Moreover, SrMn(PO$_4$)$_2$ has an ML-estimated band gap energy of 2.13 eV.
IIRC the ML-estimated formation enthalpy of TlMn$_2$Cl$_5$ is around -1.4 eV/at..
# ML-estimated elastic constant C33 of Ba$_4$S$_3$O$_9$: 90 GPa
Exercise 4. Use the fact that the ML-estimated elastic constant C44 of phosphorus mononitride (PN) is 38 gigapascals.
Summary
FeB2C2N2O5
ML-estimated thermal conductivity λ: 4.0 W m⁻¹ K⁻¹
Here we consider Al$_{0.59}$Ga$_{0.41}$P, which has an ML-estimated band-gap energy of 2.2 electron-volts.
ML-estimated fundamental band gap (HoC₆N₉): 5.53 eV
Students should remember that Co$_{0.25}$Rh$_{1.75}$S$_3$ has an ML-estimated band gap of 0.44 eV.